Learned estimates of DFT results for materials that may not exist

When the (100) surface of LaSc2Se4 in Cmcm is calculated with ML-RPBE, the adsorption energy of OOH by RPBE is 1.8 eV.

When Cu$_2$MoO$_3$(10$\bar{1}$) surface in P2$_1$, monoclinic is calculated with an ML model of the study of adsorption in HSE06 (starting from r2SCAN's structures), the adsorption energy of H2O by HSE06 is -0.8 eV.

We ran ML-RPBE on C$_{28}$H$_{26}$N$_4$O$_4$(010) surface in P$\bar{1}$, triclinic and found that its adsorption energy of H by RPBE is 0.4 eV.

When V$_3$Cd$_4$N$_2$(0001) surface in R$\bar{3}$m, rhombohedral is calculated with ML-DFT-r2SCAN, the adsorption energy of H by r2SCAN is 0.2 eV.

We ran ML-RPBE on Ba$_6$Li$_8$La$_3$Mg$_2$Zn(100) surface in P4/mmm, tetragonal and found that its adsorption energy of H by RPBE is -0.6 eV.

When the (100) surface of Mo2CrB2 in P4/mbm is calculated with ML-DFT-r2SCAN, the adsorption energy of H by r2SCAN is -1.0 eV.

We ran ML-RPBE on Pt$_2$Ge$_3$(0001) surface in R$\bar{3}$m, rhombohedral and found that its adsorption energy of OH by RPBE is 0.1 eV.

We ran ML-DFT-r2SCAN on Y$_5$SbSe$_4$(110) surface in Immm, orthorhombic and found that its adsorption energy of NH3 by r2SCAN is -0.9 eV.